# A fitted model's guesses (not calculations)

At the ML-DFT (r2SCAN) level, tetragonal Zr4InC2Ge in P42/mmc, #131 shows a predicted energy band gap of 0.00 eV.
At the ML-DFT (r2SCAN) level, monoclinic CaCo2GeO6 in Pm, #6 shows a predicted energy band gap of 1.38 eV.
At the ML-r²SCAN+U level, monoclinic Na6Fe3Ni6O13 in Cc, #9 shows a predicted energy band gap of 1.48 eV.
According to ML-DFT (r2SCAN), monoclinic Ra6O5S in C2/m, #12 has a predicted energy band gap of 2.40 eV.
According to ML-DFT (r2SCAN), orthorhombic LiAlSi2As4 in Pna21, #33 has a predicted energy band gap of 1.47 eV.
At the ML-r²SCAN+rVV10 level, monoclinic ordered In0.75Ga0.25Se0.125S0.875 in Pm, #6 shows a predicted energy band gap of 1.66 eV.
At the ML-DFT (r2SCAN) level, triclinic Gd3Lu4ScH8O8 in P1, #1 shows a predicted energy band gap of 3.50 eV.
At the ML-r²SCAN+rVV10 level, monoclinic CoCrTe2 in Cm, #8 shows a predicted energy band gap of 0.00 eV.